At the ML-PBEsol level, a (122)-oriented surface of Rh$_{2}$GaIn$_{7}$Mg$_{8}$Ce$_{7}$ (Amm2) shows an electron work function of 3.53 eV.
According to ML-r2SCAN, a (100)-oriented surface of Nb$_{3}$Si (Pm$\bar{3}$n) has an electron work function of 3.82 eV.
According to ML-r2SCAN, a (100)-oriented surface of Ir$_{2}$Ga$_{3}$Zn (Cmcm) has an electron work function of 4.38 eV.
At the ML-PBEsol level, a (301)-oriented surface of Ga$_{2}$Y$_{9}$GdS$_{8}$ (P2/m) shows an electron work function of 2.96 eV.
According to ML-PBEsol, the (150) surface of Ta7PtB8 (Pmmm) has an electron work function of 4.59 eV.
According to ML-r2SCAN, a (201)-oriented surface of In$_{5}$Pt$_{11}$ (P2/m) has an electron work function of 4.96 eV.
At the ML-r2SCAN level, a (10$\bar{1}$1)-oriented surface of Ir$_{2}$RhZr$_{4}$ (R$\bar{3}$m) shows an electron work function of 3.32 eV.
At the ML-r2SCAN+rVV10 level, a (130)-oriented surface of Ga$_{2}$PdCa (Cmcm) shows an electron work function of 3.71 eV.
At the ML-r2SCAN level, a (100)-oriented surface of Au$_{2}$Ru$_{5}$IrCdCa (Fm$\bar{3}$m) shows an electron work function of 3.76 eV.
At the ML-r2SCAN level, a (221)-oriented surface of Re$_{2}$VMn (Fm$\bar{3}$m) shows an electron work function of 4.35 eV.
At the ML-r2SCAN level, a (131)-oriented surface of Zr$_{4}$Hf$_{8}$Dy$_{3}$N$_{18}$ (Cmcm) shows an electron work function of 2.84 eV.
According to ML-r2SCAN, a (010)-oriented surface of IrAg$_{6}$Nb$_{2}$Mn$_{5}$ (Pmm2) has an electron work function of 4.21 eV.
According to ML-r2SCAN, the (001) surface of HfZnGe (Pnma) has an electron work function of 4.38 eV.
At the ML-r2SCAN level, the (001) surface of FeCo6Al3 (P21/m) shows an electron work function of 4.42 eV.
According to ML-r2SCAN, a (310)-oriented surface of TiZrC (C2/m) has an electron work function of 3.69 eV.
According to ML-PBEsol, the (30-31) surface of LuCu3Be2 (P6/mmm) has an electron work function of 4.01 eV.
According to ML-r2SCAN, the (103) surface of Nb5Mo4Co (P4/mmm) has an electron work function of 4.25 eV.
At the ML-r2SCAN level, the (114) surface of Sr3Ga2Ag2P4 (Immm) shows an electron work function of 3.36 eV.
At the ML-r2SCAN+rVV10 level, a (011)-oriented surface of Al$_{2}$Ag$_{3}$Ba (Cmcm) shows an electron work function of 3.13 eV.
At the ML-r2SCAN level, a (01$\bar{1}$2)-oriented surface of Nb$_{3}$N (R$\bar{3}$m) shows an electron work function of 3.70 eV.
According to ML-PBEsol, a (001)-oriented surface of ReCr$_{3}$B$_{8}$ (Pm) has an electron work function of 4.86 eV.
According to ML-r2SCAN, a (11$\bar{2}$0)-oriented surface of CuBaAs (P6$_{3}$/mmc) has an electron work function of 2.80 eV.
According to ML-r2SCAN+rVV10, the (001) surface of NbFeCo2 (P4/mmm) has an electron work function of 4.38 eV.
At the ML-r2SCAN level, the (111) surface of La3InN (Pm-3m) shows an electron work function of 3.18 eV.